Machine-learning estimates, not calculations

Formula; Theory; Remark; W_sep [J/m²]
Pm-3m Cu3Au(100) on I-42m Cu2CdSiTe4(001); estimated r²SCAN+rVV10; this method failed a lab check: work of separation; 1.46
Cmcm HfGe2(010) on P4/nmm TaMoN(001); estimated r²SCAN+rVV10; -; 1.93
Fm-3m ScSe(100) on P21/m PbTi3O7(001); estimated r²SCAN+rVV10; this method failed a lab check: work of separation; 1.38
CuZn(110)/PbO(001); estimated r²SCAN+rVV10; this method failed a lab check: a work of adhesion's change between two substrates; 0.53